Machine-learning estimates, not calculations

ML-r2SCAN gives substitutional N on the O sublattice diffusing with a O vacancy with charge -1 in ZrO2 (P42/nmc) (tetragonal) a kinetic barrier to long-range diffusion of 2.32 eV. estimated DFT-r2SCAN gives interstitial vanadium diffusion in zircon-type hafnium orthosilicate (I41/amd) (singly positive) a migration barrier of 0.85 eV.